Estimated by a model fitted to DFT

With surrogate r²SCAN+rVV10, we obtain for B2 TiTc(100) grown on tetragonal copper gallium diselenide (110) (remark: this method failed a lab check: work of separation) a work of separation of 2.8 J/m².